formula & space group & system & theory & remark & result \\
\hline
Al3 O2 Y9 & P-3m1 & - & ML-r²SCAN & - & shear modulus 44 GPa \\
Ba11 P10 & I4/mmm & - & ML-HSE06 & - & estimated energy band gap 1.0 eV \\
SrCaCu6Ir8O24 & R3m & neutral Ca vacancy, Ca-rich & ML-r²SCAN & - & ΔE_f 6.7 eV \\
Al2TlGa11Ag4Rh6 & Pm & - & ML-r²SCAN & - & Drude plasma energy ħΩ_p 4.1 eV \\
Fm-3m LiCl(100) on Imma MgB7(010) & - & - & ML-r²SCAN+rVV10 with HSE06 band edges & - & valence band lineup (LiCl measured from MgB7) -3.8 eV \\
MgSnP2 & Pna21 & (120) surface & ML-r²SCAN+rVV10 & - & surface energy γ 0.9 J/m^2 \\
N3 Ni1 & Im-3 & (3 1 0) slab & ML-r²SCAN & - & ΔE_ads(CO) at the r²SCAN level -0.7 eV \\
orthorhombic CuTe(001)/tetragonal SnO2(110) contact & - & - & ML-r²SCAN+rVV10 with HSE06 band edges & this method failed a lab check & Schottky barrier to the conduction band -0.3 eV \\
Al3 La2 Rh1 Si2 Y1 & P3m1 & - & ML-r²SCAN & - & shear modulus 52 GPa \\
Ga2 In1 N3 & Cc & native N interstitial & ML-HSE06 & further charges may be stable & (+1/0) defect level above the top of the valence band 1.7 eV \\
Cd4 Cl4 S4 Si1 & F-43m & - & ML-HSE06 & - & estimated energy band gap 2.9 eV \\
crystalline V3NbC4 on a-ZrO2 & - & - & ML-r²SCAN & a learned potential made the glass; this method failed a lab check & metal gate effective work function 4.2 eV \\